// FMo4O16Pr3: ML-estimated energy gap is 3.00 eV